# Estimates from a network trained on simulations for real and hypothetical materials (not simulated directly)

With ML-HSE06, we obtain for a sulfur antisite on the magnesium site in BeMg4S5 (I-4m2, tetragonal) (remark: further charges may be stable) a transition level above valence band (0/-1) of 2.34 eV. With ML-r²SCAN+rVV10, we obtain for K5Ge2Se5 (P-1, triclinic) (remark: without LO-TO splitting) a top optical phonon of 290 cm⁻¹. Calculations on Mo4Cd5Ba5O20 (P4mm, tetragonal) with ML-r²SCAN+U yield a hole mass of 3.4 m_e. With an ML model of the study of adsorption in HSE06 (starting from r²SCAN+rVV10's structures), we obtain for the (100) facet of Sc2W5 (C2/c, monoclinic) an adsorption energy of CO by HSE06 of -3.16 eV. With ML-r²SCAN+rVV10 with HSE06 band edges, we obtain for a P-1 CaGe2O5 (010)/F-43m GaN (110) heterostructure a valence offset (film less substrate) of -2.04 eV. Calculations on a P63mc MgTe (10-10)/Pm-3m SrTiO3 (110) heterostructure, fit 2 with ML-r²SCAN+rVV10 with HSE06 band edges yield a valence offset (film less substrate) of 2.28 eV. Calculations on the (10-13) surface of Na3Al3P4 (P63mc) with ML-r²SCAN+rVV10 yield a surface energy of 0.83 J/m². With ML-r²SCAN+rVV10, we obtain for melt-quenched amorphous Sn12Sb8Se80 (at.%) (remark: a learned potential made the glass) a Young's modulus of 16.0 GPa. Calculations on Ta3Li3TeO12 (R3, rhombohedral) with ML-r²SCAN yield an electronic permittivity of 4.63. With ML-r²SCAN+rVV10, we obtain for ZnSnP2 (I-42d) a mean lattice thermal conductivity with one isotope of each element at 300 K by the Boltzmann equation in r2SCAN of 45 W/(m K). With ML-r²SCAN, we obtain for a-SiO2/(Ga,P)O_x/a-HfO2 (interlayer with Ga:P = 50:50 and 3.6×10¹⁴ cations cm⁻²) (remark: a learned potential made the glass; this method failed a lab check; the HfO2 is largely crystalline) a threshold shift of -0.155 V. With ML-r²SCAN, we obtain for Rh2HfSi (Fm-3m) an energy of formation of -0.81 eV per atom. Calculations on the Co_Au + Au_Co antisite pair in AuCo7 (Fm-3m, cubic) (charge: 0) with ML-r²SCAN yield an energy to exchange two nearby atoms of -0.14 eV. With ML-r²SCAN, quasi-harmonic to first order, we obtain for Sc4In3Ge9Pd8 (P1, triclinic) a mean linear thermal expansion at 300 K by r2SCAN of 13.1 10⁻⁶/K. Calculations on the (10-14) facet of Al7Y2NaC7 (R3m, rhombohedral) with ML-r²SCAN yield an ionization potential of 3.51 eV. With ML-r²SCAN+rVV10 with HSE06 band edges, we obtain for Se vacancy in SnSe2 (P-3m1) (in the growth that favours it most) (remark: further charges may be stable) a formation energy with Fermi level in mid gap of 0.98 eV.